{"formula": "a-Ti0.8Er0.2O1.63N0.18/GaN interface", "xc": "ML-r2SCAN with hybrid band edges", "remark": "a learned potential made the glass; this method failed a lab check; 4f levels left out", "electron injection barrier [eV]": 0.5}
{"formula": "a-BeO0.61N0.26/Ge interface", "xc": "ML-r2SCAN with hybrid band edges", "remark": "a learned potential made the glass; this method failed a lab check", "electron injection barrier [eV]": 3.6}
{"formula": "amorphous Al2Ba2O5 on Si", "xc": "ML-r2SCAN with hybrid band edges", "remark": "a learned potential made the glass; this method failed a lab check", "electron injection barrier [eV]": 1.6}
{"formula": "a-Dy0.8Hf0.2O1.6/Si interface", "xc": "ML-r2SCAN with hybrid band edges", "remark": "a learned potential made the glass; this method failed a lab check; 4f levels left out", "electron injection barrier [eV]": 1.6}
{"formula": "a-Hf0.8Sr0.2O1.8/1L MoS2 interface", "xc": "ML-r2SCAN with hybrid band edges", "remark": "a learned potential made the glass; this method failed a lab check", "electron injection barrier [eV]": 3.1}
{"formula": "a-Ta0.8Be0.2O2.2/InAlAs2 interface", "xc": "ML-r2SCAN with hybrid band edges", "remark": "a learned potential made the glass; this method failed a lab check", "electron injection barrier [eV]": 1.0}
{"formula": "a-Al0.5Mg0.5O0.91P0.23/1L WS2 interface", "xc": "ML-r2SCAN with hybrid band edges", "remark": "a learned potential made the glass; this method failed a lab check", "electron injection barrier [eV]": 2.3}
{"formula": "a-SiMgO3/1L MoSe2 interface", "xc": "ML-r2SCAN with hybrid band edges", "remark": "a learned potential made the glass; this method failed a lab check", "electron injection barrier [eV]": 2.5}
{"formula": "a-Ta0.7Dy0.3O2.2/4H-SiC interface", "xc": "ML-r2SCAN with hybrid band edges", "remark": "a learned potential made the glass; this method failed a lab check; 4f levels left out", "electron injection barrier [eV]": 0.3}
{"formula": "amorphous Y0.9Sc0.1O1.5 on GaN", "xc": "ML-r2SCAN with hybrid band edges", "remark": "a learned potential made the glass; this method failed a lab check", "electron injection barrier [eV]": 1.4}
{"formula": "a-Sr0.5Nb0.5O1.07N0.46/Ga2AsP interface", "xc": "ML-r2SCAN with hybrid band edges", "remark": "a learned potential made the glass; this method failed a lab check", "electron injection barrier [eV]": 0.9}
{"formula": "a-LuTe1.09N0.27/4H-SiC interface", "xc": "ML-r2SCAN with hybrid band edges", "remark": "a learned potential made the glass; this method failed a lab check", "electron injection barrier [eV]": 0.2}
{"formula": "a-B0.7Dy0.3O1.5/1L MoS2 interface", "xc": "ML-r2SCAN with hybrid band edges", "remark": "a learned potential made the glass; this method failed a lab check; 4f levels left out", "electron injection barrier [eV]": 3.2}
{"formula": "a-CeO2/4H-SiC interface", "xc": "ML-r2SCAN with hybrid band edges", "remark": "a learned potential made the glass; this method failed a lab check", "electron injection barrier [eV]": -0.3}
{"formula": "a-Sc0.6Tm0.4O1.5/1L WS2 interface", "xc": "ML-r2SCAN with hybrid band edges", "remark": "a learned potential made the glass; this method failed a lab check; 4f levels left out", "electron injection barrier [eV]": 2.8}
{"formula": "a-Ga0.9Ca0.1O1.45/4H-SiC interface", "xc": "ML-r2SCAN with hybrid band edges", "remark": "a learned potential made the glass; this method failed a lab check", "electron injection barrier [eV]": -0.9}
{"formula": "a-Ta0.8Zr0.2O2.4/1L MoS2 interface", "xc": "ML-r2SCAN with hybrid band edges", "remark": "a learned potential made the glass; this method failed a lab check", "electron injection barrier [eV]": 1.2}
{"formula": "amorphous Hf0.9Be0.1O1.9 on Ge", "xc": "ML-r2SCAN with hybrid band edges", "remark": "a learned potential made the glass; this method failed a lab check", "electron injection barrier [eV]": 2.8}
{"formula": "a-Al0.9Ga0.1O1.5/4H-SiC interface", "xc": "ML-r2SCAN with hybrid band edges", "remark": "a learned potential made the glass; this method failed a lab check", "electron injection barrier [eV]": 0.6}
{"formula": "a-Ho2O3/GaN interface", "xc": "ML-r2SCAN with hybrid band edges", "remark": "a learned potential made the glass; this method failed a lab check; 4f levels left out", "electron injection barrier [eV]": 1.2}
{"formula": "a-Hf0.7Sc0.3O1.13N0.48/4H-SiC interface", "xc": "ML-r2SCAN with hybrid band edges", "remark": "a learned potential made the glass; this method failed a lab check", "electron injection barrier [eV]": 0.1}
{"formula": "amorphous Ta0.9La0.1O2.4 on InP", "xc": "ML-r2SCAN with hybrid band edges", "remark": "a learned potential made the glass; this method failed a lab check", "electron injection barrier [eV]": 1.9}
{"formula": "a-Hf0.8Ba0.2O1.8/1L MoSe2 interface", "xc": "ML-r2SCAN with hybrid band edges", "remark": "a learned potential made the glass; this method failed a lab check", "electron injection barrier [eV]": 2.6}
{"formula": "a-Mg2Ta2O7/InSb interface", "xc": "ML-r2SCAN with hybrid band edges", "remark": "a learned potential made the glass; this method failed a lab check", "electron injection barrier [eV]": 3.0}